Calculated results with some random noise added

θ-Al2O3 [C2/m], Mg on Al's site next to a vacancy of Al; approximate HSE06 (remark: Mg_Al–v_Al(-4) may not be converged; Mg_Al–v_Al can rearrange into a lower defect; v_Al(-3) may not be converged); fixed-charge binding energy (q = -4): -0.83 eV
polar orthorhombic HfO2, C on O's site next to C on O's site; approximate HSE06 (remark: a level of C_O–C_O may be missing); transition level above valence band (-1/-2): 3.97 eV